{"compound": "β-Ga₀.₇₅Al₁.₂₅O₃/β-Al₁.₂₅In₀.₂₅Ga₀.₅O₃ interface grown on β-Ga₂O₃(001)", "method": "an ML model of a dielectric-dependent hybrid + spin-orbit coupling", "remark": "this method failed a lab check", "valence band offset of the first layer with respect to the second layer [eV]": 0.02}